Surrogate-model predictions

At the ML-predicted HSE level, diffusion of interstitial Ga in diamond-cubic Si (Fd-3m) (-1 charge state) shows a migration barrier of 0.98 eV.

According to ML-HSE, a complex of a Cu-for-Hf substitution and a Si-for-Hf substitution in ordered Hf0.5Zr0.5O2 (Pc) (ordered alloy) (remark: shallow levels aren't counted) has a transition level above valence band (+1/0) of 0.72 eV.

According to ML-r²SCAN, diffusion of interstitial Br in tetragonal SnO (P4/nmm) (+3 charge state) has a migration barrier of 1.08 eV.

According to ML-HSE, Li on La's site next to interstitial N in hexagonal La2O3 (P-3m1) (remark: shallow levels aren't counted) has a transition level above valence band (+3/+1) of 1.31 eV.

According to surrogate HSE, a complex of an In-for-Zn substitution and the Cu interstitial in wurtzite ZnO has a binding energy (positive if they attract) (Fermi level at the valence band's top) of -1.1 eV.

According to ML-estimated HSE, a complex of a La-for-Hf substitution and the Fe interstitial in monoclinic HfO2 (P2_1/c) (remark: shallow levels aren't counted) has a transition level above valence band (-1/-2) of 5.56 eV.

At the estimated HSE level, a complex of a Ca-for-Al substitution and the Cr interstitial in α-Al2O3 shows a binding energy (positive if they attract) (Ca_Al(-1) + Cr_i(+3) → Ca_Al–Cr_i(+2)) of 1.72 eV.

According to ML-HSE, a complex of a P-for-Zn substitution and the Li interstitial in zinc-blende ZnSe (F-43m) has a binding energy (positive if they attract) (P_Zn(+1) + Li_i(+1) → P_Zn–Li_i(+2)) of -0.21 eV.